Crystal & Functional & Remark & Result \\
\hline
K$_{x}$Ag$_{1-x}$NbO$_{3}$ (x = 0.5)/K$_{x}$Ag$_{1-x}$TaO$_{3}$ (x = 0.5) heterojunction, coherently strained to (001)-oriented K$_{0.5}$Ag$_{0.5}$TaO$_{3}$ & an ML model of a dielectric-dependent hybrid+SOC & this method failed a lab check & conduction-band edge of K$_{0.5}$Ag$_{0.5}$TaO$_{3}$ above that of K$_{0.5}$Ag$_{0.5}$NbO$_{3}$ 0.67 eV \\
LaGaO$_{3}$/LaAl$_{x}$Lu$_{1-x}$O$_{3}$ (x = 0.25) heterojunction, coherently strained to (001)-oriented CaTiO$_{3}$ & an ML model of a dielectric-dependent hybrid+SOC & this method failed a lab check & conduction-band edge of LaAl$_{0.25}$Lu$_{0.75}$O$_{3}$ above that of LaGaO$_{3}$ 1.19 eV \\
SrHf$_{x}$Ti$_{1-x}$O$_{3}$ (x = 0.75)/BiScO$_{3}$ heterojunction, coherently strained to (001)-oriented SrTiO$_{3}$ & an ML model of a dielectric-dependent hybrid+SOC & this method failed a lab check & conduction-band edge of BiScO$_{3}$ above that of SrHf$_{0.75}$Ti$_{0.25}$O$_{3}$ -0.22 eV \\
β-Al0.75Ga1.25O3/β-Al1.25Ga0.75O3 on β-Al0.75In0.5Ga0.75O3(010) & an ML model of a dielectric-dependent hybrid+SOC & this method failed a lab check & conduction-band edge of β-Al$_{1.25}$Ga$_{0.75}$O$_{3}$ above that of β-Al$_{0.75}$Ga$_{1.25}$O$_{3}$ 0.49 eV \\
Y$_{x}$Bi$_{1-x}$InO$_{3}$ (x = 0.5)/KTa$_{x}$Nb$_{1-x}$O$_{3}$ (x = 0.25) heterojunction, coherently strained to (001)-oriented PbHfO$_{3}$ & an ML model of a dielectric-dependent hybrid+SOC & this method failed a lab check & conduction-band edge of KTa$_{0.25}$Nb$_{0.75}$O$_{3}$ above that of Y$_{0.5}$Bi$_{0.5}$InO$_{3}$ -1.73 eV \\
β-Al0.25In0.5Ga1.25O3/β-Ga2O3 on β-Al0.75Ga1.25O3(010) & an ML model of a dielectric-dependent hybrid+SOC & this method failed a lab check & conduction-band edge of β-Ga$_{2}$O$_{3}$ above that of β-Al$_{0.25}$In$_{0.5}$Ga$_{1.25}$O$_{3}$ 0.38 eV \\
Sr$_{x}$Pb$_{1-x}$HfO$_{3}$ (x = 0.5)/PbHf$_{x}$Ti$_{1-x}$O$_{3}$ (x = 0.75) heterojunction, coherently strained to (001)-oriented KTaO$_{3}$ & an ML model of a dielectric-dependent hybrid+SOC & this method failed a lab check & conduction-band edge of PbHf$_{0.75}$Ti$_{0.25}$O$_{3}$ above that of Sr$_{0.5}$Pb$_{0.5}$HfO$_{3}$ -0.74 eV \\
β-Al$_{0.5}$In$_{0.25}$Ga$_{1.25}$O$_{3}$/β-AlGaO$_{3}$ heterojunction, coherently strained to ($\bar{2}$01)-oriented β-Al$_{0.25}$Ga$_{1.75}$O$_{3}$ & an ML model of a dielectric-dependent hybrid+SOC & this method failed a lab check & conduction-band edge of β-AlGaO$_{3}$ above that of β-Al$_{0.5}$In$_{0.25}$Ga$_{1.25}$O$_{3}$ 0.58 eV \\
β-Al$_{0.25}$In$_{0.25}$Ga$_{1.5}$O$_{3}$/β-(Al$_{x}$Ga$_{1-x}$)$_{2}$O$_{3}$ (x = 0.25) heterojunction, coherently strained to ($\bar{2}$01)-oriented β-Lu$_{2}$O$_{3}$ & an ML model of a dielectric-dependent hybrid+SOC & this method failed a lab check & conduction-band edge of β-Al$_{0.5}$Ga$_{1.5}$O$_{3}$ above that of β-Al$_{0.25}$In$_{0.25}$Ga$_{1.5}$O$_{3}$ 0.27 eV \\
β-Al0.75In0.5Ga0.75O3/β-AlIn0.25Ga0.75O3 on β-Al0.75In0.5Ga0.75O3(010) & an ML model of a dielectric-dependent hybrid+SOC & this method failed a lab check & conduction-band edge of β-AlIn$_{0.25}$Ga$_{0.75}$O$_{3}$ above that of β-Al$_{0.75}$In$_{0.5}$Ga$_{0.75}$O$_{3}$ 0.58 eV \\
β-AlGaO3/β-In0.25Ga1.75O3 on β-Lu2S3(001) & an ML model of a dielectric-dependent hybrid+SOC & this method failed a lab check & conduction-band edge of β-In$_{0.25}$Ga$_{1.75}$O$_{3}$ above that of β-AlGaO$_{3}$ -1.07 eV \\
β-(Al$_{x}$In$_{1-x}$)$_{2}$O$_{3}$ (x = 0.75)/β-AlGaO$_{3}$ heterojunction, coherently strained to (010)-oriented β-AlIn$_{0.25}$Ga$_{0.75}$O$_{3}$ & an ML model of a dielectric-dependent hybrid+SOC & this method failed a lab check & conduction-band edge of β-AlGaO$_{3}$ above that of β-Al$_{1.5}$In$_{0.5}$O$_{3}$ 0.32 eV \\
Y$_{x}$Bi$_{1-x}$ScO$_{3}$ (x = 0.5)/PbHfO$_{3}$ heterojunction, coherently strained to (001)-oriented PrScO$_{3}$ & an ML model of a dielectric-dependent hybrid+SOC & this method failed a lab check & conduction-band edge of PbHfO$_{3}$ above that of Y$_{0.5}$Bi$_{0.5}$ScO$_{3}$ -0.88 eV \\
Y0.5Bi0.5InO3/PbTiO3 on KTa0.75Sb0.25O3(001) & an ML model of a dielectric-dependent hybrid+SOC & this method failed a lab check & conduction-band edge of PbTiO$_{3}$ above that of Y$_{0.5}$Bi$_{0.5}$InO$_{3}$ -1.57 eV \\
PbTiO$_{3}$/Ba$_{x}$Sr$_{1-x}$HfO$_{3}$ (x = 0.5) heterojunction, coherently strained to (001)-oriented PbSn$_{0.5}$Ti$_{0.5}$O$_{3}$ & an ML model of a dielectric-dependent hybrid+SOC & this method failed a lab check & conduction-band edge of Ba$_{0.5}$Sr$_{0.5}$HfO$_{3}$ above that of PbTiO$_{3}$ 2.19 eV \\
β-AlGaO$_{3}$/β-AlIn$_{x}$Ga$_{1-x}$O$_{3}$ (x = 0.5) heterojunction, coherently strained to (001)-oriented β-Al$_{0.75}$Ga$_{1.25}$O$_{3}$ & an ML model of a dielectric-dependent hybrid+SOC & this method failed a lab check & conduction-band edge of β-AlIn$_{0.5}$Ga$_{0.5}$O$_{3}$ above that of β-AlGaO$_{3}$ -0.90 eV \\